Surrogate-model predictions

| Formula | Theory | Remark | Work of separation [J/m²] |
|---|---|---|---|
| hexagonal molybdenum monocarbide (11-20)/monoclinic molybdenum dioxide (10-1) stack | ML-predicted r2SCAN+rVV10 | - | 3.78 |
| Fm-3m LiBr(100) on Pnnm FeAs2(101) | ML-predicted r2SCAN+rVV10 | - | 0.36 |
| P6/mmm AlB2(0001) on Pn-3m Cu2O(111) | ML-predicted r2SCAN+rVV10 | this method failed a lab check: work of separation | 2.68 |
| tetragonal Y₂BiO₂(001)/cubic FeNi₃(100) stack | ML-predicted r2SCAN+rVV10 | - | 2.7 |
| tetragonal manganese aluminum (001)/hexagonal cadmium selenide (10-10) stack | ML-predicted r2SCAN+rVV10 | this method failed a lab check: work of separation | 1.37 |
| Fd-3m Bi2Ir2O7(100) on Fd-3m HfW2(100) | ML-predicted r2SCAN+rVV10 | - | 5.17 |
| tetragonal dihafnium silicide (211)/tetragonal Hf₂Ge(211) stack | ML-predicted r2SCAN+rVV10 | - | 3.9 |
| hexagonal Y₅Si₃(0001)/hexagonal Y₅Ge₃(0001) stack | ML-predicted r2SCAN+rVV10 | - | 2.7 |